Predictions of a model fitted to DFT (not calculations)

Tl(0001) deposited on V-terminated V₃Si(001) (A15 type) by ML-r2SCAN+rVV10 (remark: this method failed a lab check) => reversible work per unit area to separate the interface into two free surfaces 1.88 J/m2